Estimates, from a fitted model

# ML-estimated band gap E_g [eV]; ML-estimated modulus of rigidity [GPa]; ML-estimated volume per atom [Å³]
Sr4AlP3O = 1.76 33.4 24
Sr2SiTe1.8S2O0.2 = 2.15 18.0 28
AgZrAlSe4 = 1.43 19.3 24
CsSnS4Bi = 1.81 12.3 30
Cs2SnBr1.24Cl4.76 = 4.11 5.7 32
Mn0.91Zn0.09SiN2 = 3.70 93 10.9
Nb4InO8 = 0.39 71 12.9
Pr3SeO6I3 = 3.12 24.5 21
Ge0.04Si0.96O2 = 8.28 43.6 12.9
Sm3.4Sc0.6S6 = 1.97 38.0 22
ReCs2F9 = 3.14 5.9 18.6
SrNa2SiSe4 = 3.34 15.3 26
Li2SrSiSe4 (space group I-42m) = 3.29 19.8 23
CrGdN3 = 1.08 83 11.8
Ca3Sn0.99Ge0.01H2 = 0.92 26.4 22
InKSTe = 2.31 12.0 32